Estimated by a model fitted to DFT

ML-predicted HSE06 run on ferroelectric orthorhombic HfO2, interstitial nitrogen beside a fluorine atom occupying an oxygen site finished: binding energy of the 0 complex = 0.52 eV